Estimated by a model fitted to DFT

- wurtzite GaN, C-on-Ga substitution as a nearest neighbour of the Hf-on-Ga substitution: ML-estimated HSE06 (remark: shallow levels aren't counted) (+1/0) level measured from the valence band maximum 3.02 eV
- monoclinic HfO2, 1NN complex of the B-on-Hf substitution with Y occupying one Hf site: ML-predicted HSE06 energy lowering upon pairing, B_Hf(-1) + Y_Hf(-1) → B_Hf–Y_Hf(-2) 0.28 eV
- 4H-SiC (space group P63mc), interstitial Si atom next to a single C vacancy: ML-HSE06 binding energy (Fermi level at the valence band's top) 1.03 eV